Estimates, from a fitted model

Columns: ML-estimated stiffness coefficient C44 [GPa]; ML-estimated volume per atom [Å³]; ML-estimated hardness [GPa]
Tl3AsSe2.92Ta0.08 is 7.1, 29, 0.58
MgSe2Hg is 16, 27, 0.99
Ce0.18O2Zr0.82 is 70, 12.0, 11.1
Rh4N15 is 80, 9.5, 14.9
Sc2NiO4 (I4/mmm) is 80, 11.2, 9.7
Fe1.67In2.33 is 50, 18.1, 4.12
FeN0.99O0.01 is 80, 9.8, 6.3
Li10ClN3 is 25, 12.3, 4.11
OCl is 2.8, 21, 0.59
AlSb0.03As0.97O4 is 31, 13.7, 6.3
Ca0.29Fe0.71O is 56, 11.2, 6.5
CoH3 (R-3c) is 66, 5.9, 5.4
FeCoPd is 90, 12.8, 2.47
In6PtO11 is 74, 12.1, 9.2
K3LiCr2O8 is 13, 15.7, 1.95
ZrCoCl6 is 10, 25, 1.43
Fe2S3 is 50, 15.9, 3.01
Be1.97Te0.03Hf is 100, 12.9, 10.5
NaCl0.95F0.05 is 13, 22, 0.202
RhCO3 (R-3c) is 64, 10.0, 7.2
Sr3Dy2Si3O12 (Ia-3d) is 63, 13.3, 8.0
KCdH3 (Pm-3m) is 17, 15.1, 1.26
Na2Sc2MnSi2O9 is 56, 11.6, 6.8
ordered K0.5Rb0.5I is 3.2, 47, 0.099
CaTiSO6 is 46, 12.3, 4.49
GaPSe4 is 24, 26, 2.35
BFeNdNi3 is 50, 13.2, 7.9
Sr(HS)2 is 11, 20, 1.21
V5In3 is 64, 16.6, 3.82
ScTi4Al8 is 80, 16.6, 5.5
Ti0.32V0.68 is 32, 15.3, 4.05
Nb0.84Mo0.16 is 28, 17.6, 1.91